{"compound": "Y2Po2O7", "space_group": "Fd-3m", "system": "(111) surface, from the bulk band edges", "method": "ML-hybrid DFT (HSE06)", "ionization potential (IP) [eV]": 5.50}
{"compound": "crystalline W₃Lu electrode on SiO₂", "method": "ML-DFT (r2SCAN)", "remark": "a learned potential made the glass; this method failed a lab check", "effective work function (EWF) [eV]": 3.82}
{"compound": "interface of PbHf₀.₂₅Sn₀.₇₅O₃ with KNbO₃, (001) orientation, at the in-plane lattice constant of SrZrO₃", "method": "an ML model of a dielectric-dependent hybrid + spin-orbit coupling", "remark": "this method failed a lab check", "conduction band lineup (KNbO₃ measured from PbHf₀.₂₅Sn₀.₇₅O₃) [eV]": -1.06}
{"compound": "CoGa3 on BP(001)", "method": "ML-DFT (r2SCAN)", "interface energy E_int [J/m2]": 1.12}
{"compound": "Rb₂Sr₃I₈", "space_group": "C2/m", "system": "(100) face", "method": "ML-DFT (r2SCAN)", "ionization potential (IP) [eV]": 6.25}
{"compound": "K2CePdO4", "space_group": "I-4", "method": "ML-r²SCAN+U", "m_h* [m_e]": 5.0}
{"compound": "RbBiClF₃", "space_group": "C2/m", "method": "ML-DFT (r2SCAN)", "predicted VBM–CBM gap [eV]": 4.77}
{"compound": "Si2(CN2)N2", "space_group": "Aea2", "system": "interstitial N", "method": "ML-DD-RSH-CAM", "remark": "further charges may be stable", "transition level ε(0/1−) measured from the VBM [eV]": 3.60}